ML-r2SCAN meta-GGA predicts that the Co-Ga compound CoGa3 (P42/mnm) has a resistivity ρ at 300 K of 71 μΩ·cm.

ML-r2SCAN meta-GGA gives the W-Al compound WAl4 (I4/m) a resistivity ρ at 300 K of 27.8 μΩ·cm.

ML-r2SCAN meta-GGA predicts that ZnNi6Ir15Pt2Au3 (P4mm) has a resistivity ρ at 300 K of 21.6 μΩ·cm.

ML-r2SCAN meta-GGA predicts that La2Ga4Fe5SiPd6 (Pmma) has a resistivity ρ at 300 K of 65 μΩ·cm.

ML-r2SCAN meta-GGA predicts that Y2CuB2Ru (R3m) has a resistivity ρ at 300 K of 50 μΩ·cm.

ML-r2SCAN meta-GGA predicts that the Ca-Ir-Al compound Ca2Ir3Al9 (Cmcm) has a resistivity ρ at 300 K of 29.0 μΩ·cm.

ML-r2SCAN meta-GGA gives Mo3Sb6As (P63/mmc) a resistivity ρ at 300 K of 135 μΩ·cm.

ML-r2SCAN meta-GGA predicts that ScVOs4 (P6/mmm) has a resistivity ρ at 300 K of 56 μΩ·cm.

ML-r2SCAN meta-GGA gives the Mg-Pd-Ga compound Mg2PdGa6 (C2/m) a resistivity ρ at 300 K of 19.9 μΩ·cm.

ML-r2SCAN meta-GGA predicts that Ti5NbFe8Pd2 (I212121) has a resistivity ρ at 300 K of 38.7 μΩ·cm.

ML-r2SCAN meta-GGA gives Y3Re6Ag6Ge14Pd6 (P3m1) a resistivity ρ at 300 K of 87 μΩ·cm.

ML-r2SCAN meta-GGA gives V2CuAs2C6 (Pm) a resistivity ρ at 300 K of 39.1 μΩ·cm.